Machine-learning estimates for possibly hypothetical materials (not simulated directly)

We ran ML-r²SCAN, quasi-harmonic to first order on magnesioferrite (magnesium ferrite) and found that its mean linear thermal expansion coefficient at 300 K from r2SCAN is 7 10⁻⁶/K.
We ran ML-DFT-r2SCAN on CInMn3 in Pm-3m, No. 221 and found that its mean linear CTE at 300 K is 11 10⁻⁶/K.
We ran ML-r²SCAN, quasi-harmonic to first order on Mg3PtRh2 in P4/mmm, No. 123 and found that its mean linear thermal expansion coefficient at 300 K from r2SCAN is 12 10⁻⁶/K.
We ran ML-DFT-r2SCAN on Co3Ge3Pt4 in Pnma, No. 62 and found that its mean linear CTE at 300 K is 13 10⁻⁶/K.
When C10H13NO4 in P-1, No. 2 is calculated with ML-r²SCAN, quasi-harmonic to first order, the mean linear thermal expansion coefficient at 300 K from r2SCAN is 22 10⁻⁶/K.
We ran ML-r²SCAN, quasi-harmonic to first order on CdRu8Si7Ti3Zn in Pmn21, No. 31 and found that its mean linear thermal expansion coefficient at 300 K from r2SCAN is 8 10⁻⁶/K.
We ran ML-r²SCAN+rVV10, quasi-harmonic to first order on Bi3DySe6 in Cm, No. 8 and found that its mean linear thermal expansion coefficient at 300 K from r2SCAN is 13 10⁻⁶/K.
When AgBi2Pt in Cm, No. 8 is calculated with ML-r²SCAN, quasi-harmonic to first order, the mean linear thermal expansion coefficient at 300 K from r2SCAN is 15 10⁻⁶/K.
We ran ML-r²SCAN, quasi-harmonic to first order on Rh4SbTe3 in P63/mmc, No. 194 and found that its mean linear thermal expansion coefficient at 300 K from r2SCAN is 13 10⁻⁶/K.
We ran ML-DFT-r2SCAN on hexagonal perovskite Ba5O15Ta4 and found that its mean linear CTE at 300 K is 11 10⁻⁶/K.
We ran ML-r²SCAN+rVV10 on yttrium monoantimonide in Fm-3m, No. 225 and found that its mean linear CTE at 300 K is 10 10⁻⁶/K.
We ran ML-DFT-r2SCAN on KCeCuTe4 in P4/nmm and found that its mean linear CTE at 300 K is 22 10⁻⁶/K.
When MnFe2Al3 in Pnma is calculated with ML-r²SCAN, quasi-harmonic to first order, the mean linear thermal expansion coefficient at 300 K from r2SCAN is 12 10⁻⁶/K.
We ran ML-DFT-r2SCAN on MgAl4Zn2As2S6 in C2 and found that its mean linear CTE at 300 K is 6 10⁻⁶/K.
When TiRuGa in I4mm is calculated with ML-DFT-r2SCAN, the mean linear CTE at 300 K is 9 10⁻⁶/K.
When Ag8PRh4 in Fd-3m, No. 227 is calculated with ML-DFT-r2SCAN, the mean linear CTE at 300 K is 15 10⁻⁶/K.
We ran ML-r²SCAN, quasi-harmonic to first order on GaRhRuV in P4mm, No. 99 and found that its mean linear thermal expansion coefficient at 300 K from r2SCAN is 9 10⁻⁶/K.
When Fe4Si2TiV in P4/mmm, No. 123 is calculated with ML-r²SCAN, quasi-harmonic to first order, the mean linear thermal expansion coefficient at 300 K from r2SCAN is 7 10⁻⁶/K.
When AlCu2NbO6 in P21/c, No. 14 is calculated with ML-DFT-r2SCAN, the mean linear CTE at 300 K is 8 10⁻⁶/K.
We ran ML-r²SCAN+rVV10, quasi-harmonic to first order on AgAs3Ba11Bi5Sc in P-1, No. 2 and found that its mean linear thermal expansion coefficient at 300 K from r2SCAN is 15 10⁻⁶/K.
When Ca2Sc10Cu3N2O14 in C2221 is calculated with ML-r²SCAN, quasi-harmonic to first order, the mean linear thermal expansion coefficient at 300 K from r2SCAN is 8 10⁻⁶/K.
We ran ML-r²SCAN, quasi-harmonic to first order on BIrNb in Pnma, No. 62 and found that its mean linear thermal expansion coefficient at 300 K from r2SCAN is 6 10⁻⁶/K.
We ran ML-r²SCAN, quasi-harmonic to first order on Fe7N2Pd in P4/mmm, No. 123 and found that its mean linear thermal expansion coefficient at 300 K from r2SCAN is 10 10⁻⁶/K.
When CuSiTi in Pnma, No. 62 is calculated with ML-DFT-r2SCAN, the mean linear CTE at 300 K is 10 10⁻⁶/K.